## hexagonal YbIn2 intermetallic (space group P63/mmc, no. 194)
ML-r2SCAN, quasi-harmonic to first order results
average linear CTE at 300 K (r2SCAN): 16 ppm/°C

## Gd3CoAl3Ge2 (space group P-62m), (10-10) surface
ML-RPBE results
chlorine adsorption energy calculated with the RPBE functional: -2.4 eV

## iron(100)/1L h-BN junction
ML-r2SCAN+rVV10 with HSE06 band edges results
remark: this method failed a lab check
Schottky barrier height for electrons: 1.8 eV

## orthorhombic ZrRh6Be5 intermetallic (space group Cmmm, no. 65), (010) face
an ML model of the study of adsorption in HSE06+D4 (starting from r2SCAN's structures) results
energy change on sulfur adsorption using the HSE06 hybrid functional with Grimme's D4 dispersion: -2.5 eV

## Al(111) on Al2SiO5(001) (andalusite structure)
ML-r2SCAN+rVV10 results
remark: this method failed a lab check
interfacial work of separation: 0.9 J/m2

## Na3TaSe4 (space group I-43m), Cr on Se's site
ML-r2SCAN+rVV10 with HSE06 band edges results
remark: further charges may be stable
acceptor level (0/1-) above Ev: 1.8 eV

## Ge24PN31 (space group R3m), (12-32) surface, from the bulk band edges
ML-HSE results
VBM depth below vacuum: 6.6 eV

## orthorhombic SrMo2Se2S2 (space group Pnma, no. 62)
ML-r2SCAN+rVV10 results
formation energy per atom: -1.2 eV/atom

## trigonal calcium bismuth cobalt oxide Ca24BiCo5O36 (space group P-3, no. 147)
ML-r2SCAN+U+rVV10 results
mh*: 11 m0

## monolayer BiOCl on graphite
ML-r2SCAN+rVV10 results
ideal work of separation (unrelaxed): 0.2 J/m2

## orthorhombic strontium mercury phosphide SrHg2P2 (space group C2221, no. 20), temperature: 300
ML-r²SCAN results
isotropic average of the lattice thermal conductivity tensor at 300 K without isotopic disorder (phonon Boltzmann equation, r2SCAN meta-GGA): 0.9 W/mK

## monoclinic Lu15AlO16S8 (space group Cm, no. 8)
ML-GW (G0W0 from r2SCAN) results
predicted bandgap: 4.3 eV

## aluminum fluoride (10-14) (R-3c) deposited on Cu2SiS3(010) (Cc)
ML-r2SCAN+rVV10 with HSE06 band edges results
hole barrier from AlF3 into Cu2SiS3: -6.6 eV

## triclinic iron vanadium oxide FeV2O5 (space group P-1, no. 2)
ML-r2SCAN, quasi-harmonic to first order results
average linear CTE at 300 K (r2SCAN): 7 ppm/°C

## orthorhombic Mg5CoNi10Pt2Rh12 (space group Cmce, no. 64)
ML-r²SCAN results
rigidity modulus: 88 GPa

## alpha-Ta, isolated Pd solute atom
ML-r²SCAN results
solution energy relative to the elemental solute: -0.7 eV

## CuVO2 (space group C2/m)
ML-r2SCAN+U and HSE06 results
ε∞: 6.2

## monoclinic K7Mg2Ta7Ge8O39 (space group P21/m, no. 11), (011) face, from the bulk band edges
ML-r²SCAN results
VBM depth below vacuum: 6.8 eV

## SrGe0.75Hf0.25O3/potassium tantalate heterojunction grown on Sr0.5Pb0.5ZrO3(001)
an ML model of a dielectric-dependent hybrid + spin-orbit coupling results
remark: this method failed a lab check
hole barrier from SrHf0.25Ge0.75O3 into KTaO3: 0.2 eV

## orthorhombic calcium scandium gallium sulfide CaScGaS4 (space group Imma, no. 74), neutral Sc vacancy, μ_Sc at the Sc-rich limit
ML-r2SCAN+rVV10 results
ΔEf: 8.8 eV

## cubic potassium tin osmium fluoride KSn3OsF3 (space group Pm-3m, no. 221), (111) face
ML-r2SCAN+rVV10 results
γ_surf: 0.6 J/m2

## a-Al0.43Si0.33B0.17Y0.07O1.66
ML-r2SCAN with HSE06's shift results
remark: a learned potential made the glass; this method failed a lab check
predicted band gap energy by the Tauc method: 6.5 eV

## copper(111) bonded to lead(II) oxide (001) (litharge type)
ML-r2SCAN+rVV10 results
remark: this method failed a lab check
interfacial work of separation: 0.7 J/m2

## orthorhombic Zr6GeBi5As3S10 (space group Amm2, no. 38)
ML-r²SCAN results
rigidity modulus: 24 GPa